cubic CrRh₃Se₄ (P-43m) was studied in ML-r²SCAN, where its plasma frequency equals 2.10 eV.
Within ML-r²SCAN, monoclinic Ba₃Li₈V₂S₄ (C2/m) is found to have a plasma frequency of 1.19 eV.
Within ML-r2SCAN+rVV10, hexagonal RaZrSe₃ (P6₃/mmc) is found to have a plasma frequency of 0.40 eV.
triclinic Y₃Fe₄Ge₄ (P-1) was studied in ML-r²SCAN, where its plasma frequency equals 1.39 eV.
triclinic SrCa₃Mg (P1) was studied in ML-r²SCAN, where its plasma frequency equals 2.59 eV.
Within ML-r²SCAN, CaRe3Ge11Mo3As5 (Cm) is found to have a plasma frequency of 1.14 eV.
hexagonal Li₃PdCu₃ (P6₃/m) was studied in ML-r²SCAN, where its plasma frequency equals 5.29 eV.
Within ML-r2SCAN+rVV10, trigonal HoMg₂S₃ (P-3m1) is found to have a plasma frequency of 3.37 eV.
Within ML-r²SCAN, LiSr6Y2O9 (P-31m) is found to have a plasma frequency of 2.07 eV.
Within ML-r²SCAN, monoclinic Ag₂Au₂In (C2/m) is found to have a plasma frequency of 7.83 eV.
orthorhombic CaZn₂SbN (Cmmm) was studied in ML-r²SCAN, where its plasma frequency equals 1.62 eV.
Within ML-r²SCAN, NbMoSn2 (I4/mmm) is found to have a plasma frequency of 4.11 eV.
Hf6CrSn2 (P-62m) was studied in ML-r²SCAN, where its plasma frequency equals 2.39 eV.
Within ML-r²SCAN, orthorhombic Nb₆Mn₅Ru (Immm) is found to have a plasma frequency of 4.49 eV.
Sr2Pd12Ga7 (P63/mmc) was studied in ML-r²SCAN, where its plasma frequency equals 3.28 eV.
Sc3Mn3Co3Sn4Ge8 (P31m) was studied in ML-r²SCAN, where its plasma frequency equals 2.28 eV.
PtBe3Al2 (R3m) was studied in ML-r²SCAN, where its plasma frequency equals 3.83 eV.
Within ML-r²SCAN, monoclinic ordered W₀.₂Mo₀.₈ (C2/m) is found to have a plasma frequency of 7.85 eV.
Within ML-r²SCAN, cubic WZn₇ (Fm-3m) is found to have a plasma frequency of 4.85 eV.
rhombohedral La₁₀As₈RuO₅ (R-3m) was studied in ML-r²SCAN, where its plasma frequency equals 1.06 eV.
Ru3Co5 (Pmm2) was studied in ML-r²SCAN, where its plasma frequency equals 4.23 eV.
Li3Mn2Br8 (C2/m) was studied in ML-r2SCAN+U, where its plasma frequency equals 1.03 eV.
hexagonal palladium sulfide (P6₃/mmc) was studied in ML-r²SCAN, where its plasma frequency equals 4.47 eV.
tetragonal Sr₄Al₃In₈Ga₃Bi₂ (P-4m2) was studied in ML-r²SCAN, where its plasma frequency equals 4.44 eV.
Within ML-r²SCAN, orthorhombic Mg₆AgPd₂Pt₆ (Pnnn) is found to have a plasma frequency of 5.23 eV.
tetragonal La₂Rh₂As (P4/mbm) was studied in ML-r²SCAN, where its plasma frequency equals 3.32 eV.
monoclinic Cu₂Mg₂Pt (C2/m) was studied in ML-r²SCAN, where its plasma frequency equals 6.54 eV.
Within ML-r²SCAN, orthorhombic SrAuAl₂ (Cmcm) is found to have a plasma frequency of 4.36 eV.
Within ML-r²SCAN, monoclinic Ta₂IrPd₆ (C2/m) is found to have a plasma frequency of 3.41 eV.
Within ML-r²SCAN, hexagonal La₂Cu₂Ir₃Pd₂O₃ (P6/mmm) is found to have a plasma frequency of 3.36 eV.
Within ML-r²SCAN, VCrB4 (Immm) is found to have a plasma frequency of 3.69 eV.
Within ML-r²SCAN, trigonal Hf₄ZnGa₃ (P3m1) is found to have a plasma frequency of 3.09 eV.